Approximate values: calculated results with some random noise added.

We report the approximate r²SCAN+rVV10 with HSE06 band edges Φ_Bn for the Sr-terminated SrHfO3(010)–Cu3Au(111) interface as about 2.55 eV.
The approximate r²SCAN+rVV10 with HSE06 band edges result for the valence band offset E_v(Sb2Se3) − E_v(Ba4As2O) of Pnma Sb2Se3(100) on I4/mmm Ba4As2O(001) is -0.99 eV.
For a system consisting of an Al dopant on a B site paired with a N vacancy in h-BN, the approximate DFT-r2SCAN complex binding energy ((Al_B–V_N)⁺¹ formed from Al_B⁰ + V_N⁺¹, positive if bound) is about 2.4 eV.
This section concerns the Al0.4375Ga0.5625As/In0.25Al0.5625Ga0.1875As interface, pseudomorphic on GaAs(001), whose conduction band offset E_c(In0.25Al0.5625Ga0.1875As) − E_c(Al0.4375Ga0.5625As) in approximate HSE06 + SOC is 0.05 eV.
In this work, the complex binding energy (neutral pair from neutral constituents, positive if bound) for Be on B's site next to interstitial H in BN (F-43m) at the approximate DFT-HSE06 level is 5.63 eV.
The approximate DFT-HSE06 value of the peak energy of the highest guest-atom jump for vacancy-assisted diffusion of substitutional Sn on B sites in zinc-blende BAs (F-43m, doubly negative) (remark: The r2SCAN search in 216 sites also met a path whose top is at only about 3.6 eV) is 2.01 eV.
Turning to Mg on Hf's site next to W on Hf's site in HfZrO4 (Pc, an ordered alloy), the approximate DFT-HSE06 transition level ε(0/−1) measured from the VBM amounts to 3.35 eV.
Within approximate PBE0, the metastable transition level ε(0/−1) measured from the VBM for a S dopant on an O site paired with an O vacancy in monoclinic HfO2 (remark: a level of S_O–v_O may be missing) comes to about 5.3 eV.
The approximate HSE06 + SOC result for the conduction band offset E_c(Zn0.125Cd0.875S0.625Se0.375) − E_c(MgS0.125Se0.5625Te0.3125) of the MgS0.125Se0.5625Te0.3125/Zn0.125Cd0.875S0.625Se0.375 interface, pseudomorphic on CdS0.5625Se0.4375(110) is about -0.98 eV.
The entry for F hopping between interstitial positions in zinc-blende ZnSe (F-43m, singly negative) records the approximate DFT-HSE06 E_mig for 3D diffusion as about 1.27 eV.
Checked the approximate DFT-HSE06 E_seg (relative to bulk GaN) for O in place of N at the interface of Al0.25Ga0.75N on GaN(0001) (2.85×10¹⁴ per cm²) and got about -0.04 eV.
If you need the complex binding energy ((V_O–V_O)⁻¹ formed from V_O⁻¹ + V_O⁰, positive if bound) for an O vacancy paired with an O vacancy in quartz (SiO2) (P3221), approximate PBE0 gives 1.2 eV.
For orthorhombic BaCO3(100) on top of trigonal CaZn2P2(0001), the ideal work of separation (W_sep) at the approximate r²SCAN+rVV10 level of theory is about 1.0 J/m².
The approximate DFT-r2SCAN value of the impurity-vacancy binding energy (positive for attraction) for vacancy-assisted diffusion of substitutional Zr on W sites in bcc W (Im-3m) is 0.3 eV.
For Rh-doped W at 500 K, the approximate DFT-r2SCAN lowest site segregation energy ΔE_seg is about -2.16 eV.
